Predictions of a model fitted to DFT:

HgAg2GeS4 in I-4
functional: ML-r2SCAN shifted to the HSE06 gap
long-wavelength refractive index: 2.63

CoKSeS in R3m
functional: ML-r2SCAN shifted to the HSE06 gap
long-wavelength refractive index: 2.81

In2SbS16 in P-4b2
functional: ML-r2SCAN+rVV10 shifted to the HSE06 gap
long-wavelength refractive index: 2.47

Al27TlCu8As18Se18 in P-4m2
functional: ML-r2SCAN shifted to the HSE06 gap
long-wavelength refractive index: 2.73

CoCs2Se2O8 in P-1
functional: ML-r2SCAN+U shifted to the HSE06 gap
long-wavelength refractive index: 1.66

Co3Tb2Na15H30 in Cmmm
functional: ML-r2SCAN shifted to the HSE06 gap
long-wavelength refractive index: 1.73

Sc2NbCsO6 in Pmn2_1
functional: ML-r2SCAN shifted to the HSE06 gap
long-wavelength refractive index: 1.95

Ca3Ti3O6(BO3)2 in C2/m
functional: ML-r2SCAN shifted to the HSE06 gap
long-wavelength refractive index: 2.01

CaZnSe2 in Cmcm
functional: ML-r2SCAN+rVV10 shifted to the HSE06 gap
long-wavelength refractive index: 2.42

LiMgAsS4 in I-4
functional: ML-r2SCAN shifted to the HSE06 gap
long-wavelength refractive index: 2.11

SrCa2Sb2 in P-3m1
functional: ML-r2SCAN+rVV10 shifted to the HSE06 gap
long-wavelength refractive index: 2.73

GeCaMgSe3 in Pc
functional: ML-r2SCAN+rVV10 shifted to the HSE06 gap
long-wavelength refractive index: 2.66

Ca6Mn5P4O22 in P21/c
functional: ML-r2SCAN+U shifted to the HSE06 gap
long-wavelength refractive index: 1.72

Be2Cd2O7 in P-1
functional: ML-r2SCAN+U shifted to the HSE06 gap
long-wavelength refractive index: 1.79

Ag2P2S6 in P2_1/m
functional: ML-r2SCAN shifted to the HSE06 gap
long-wavelength refractive index: 2.41

C8H5ClN2O2 in P2_1/c
functional: ML-r2SCAN+rVV10 shifted to the HSE06 gap
long-wavelength refractive index: 1.88

Si15H11N3S3 in Cc
functional: ML-r2SCAN+rVV10 shifted to the HSE06 gap
long-wavelength refractive index: 2.42

LuBiTe3 in Cmcm
functional: ML-r2SCAN+rVV10 shifted to the HSE06 gap
long-wavelength refractive index: 3.75

TiBa2O3F in P222
functional: ML-r2SCAN+U shifted to the HSE06 gap
long-wavelength refractive index: 1.99

ScCuSe2 in P2/m
functional: ML-r2SCAN+rVV10 shifted to the HSE06 gap
long-wavelength refractive index: 3.06

C3H6ClN3 in P21/c
functional: ML-r2SCAN+rVV10 shifted to the HSE06 gap
long-wavelength refractive index: 1.68

Rb2Cu3Ge5O14 in P-1
functional: ML-r2SCAN shifted to the HSE06 gap
long-wavelength refractive index: 1.72

MgAsF6 in R-3
functional: ML-r2SCAN shifted to the HSE06 gap
long-wavelength refractive index: 1.520

cubic double perovskite InSr2SbO6
functional: ML-r2SCAN shifted to the HSE06 gap
long-wavelength refractive index: 1.89

C32H34Nb2O2S2 in P-1
functional: ML-r2SCAN+rVV10 shifted to the HSE06 gap
long-wavelength refractive index: 1.93

InKRb2H6 in Fm-3m
functional: ML-r2SCAN shifted to the HSE06 gap
long-wavelength refractive index: 1.77

LaAg2LiCl6 in R3
functional: ML-r2SCAN+rVV10 shifted to the HSE06 gap
long-wavelength refractive index: 1.82

C30H32N2O2S2Ge2 in P-1
functional: ML-r2SCAN+rVV10 shifted to the HSE06 gap
long-wavelength refractive index: 1.91

Gd2ZnGeO6 in P21/c
functional: ML-r2SCAN shifted to the HSE06 gap
long-wavelength refractive index: 2.02

Ba2(GaO3)I in P-3m1
functional: ML-r2SCAN shifted to the HSE06 gap
long-wavelength refractive index: 1.89

Na2MgI2Cl2 in I4/mmm
functional: ML-r2SCAN+rVV10 shifted to the HSE06 gap
long-wavelength refractive index: 1.82

TlSO2Cl in P2_1/m
functional: ML-r2SCAN+rVV10 shifted to the HSE06 gap
long-wavelength refractive index: 2.02